## Tb2InBrO6 (space group Fm-3m)
ML-DFT (r2SCAN) results
shear modulus: 62 GPa

## Ag$_3$Mo$_4$Pd$_2$ (space group C2/m)
ML-DFT (r2SCAN) results
E$_f$: 0.08 eV/atom

## Ni$_{13}$Fe$_3$ (space group P$\bar{6}$m2)
ML-DFT (r2SCAN) results
unscreened plasma frequency: 5.79 eV

## CoNi2OsIr4Pt2 (space group P4/mmm)
ML-DFT (r2SCAN) results
shear modulus: 157 GPa

## non-crystalline iridium-silicon (11 at.% Ir and 89 at.% Si, mass density 2.528 g cm⁻³)
ML-r2SCAN+rVV10 results
remark: a learned potential made the glass
formation energy: 0.10 eV/atom

## ZrPS (space group Immm)
ML-DFT (r2SCAN) results
compression modulus: 115 GPa

## CaSnO3 (space group Pnma), Li on Ca's site
ML-DD-RSH-CAM results
remark: further charges may be stable
(0/-1) level relative to the valence band maximum: 2.05 eV

## Nb$_{12}$C$_{13}$ (space group I4/m), (1 0 0)-oriented surface
ML-DFT (r2SCAN) results
workfunction: 3.74 eV

## C$_{16}$H$_{13}$BrOS (space group Cc)
ML-r2SCAN+rVV10 results
E$_f$: -0.03 eV/atom

## Fm-3m Al(100) on I-42d CuBSe2(110)
ML-r2SCAN+rVV10 results
remark: this method failed a lab check
ideal work of separation (W$_{sep}$): 0.79 J m⁻²

## GaSiRh$_{11}$Au$_7$ (space group P$\bar{4}$2m), (2 0 1)-oriented surface
an ML model of the study of adsorption in HSE06 (starting from r2SCAN's structures) results
E$_{ads}$ of H$_2$O (HSE06): -0.53 eV

## LaZn on AlN(000-1)
ML-r2SCAN with HSE06 band edges results
remark: this method failed a lab check
Schottky barrier to the conduction band: 2.73 eV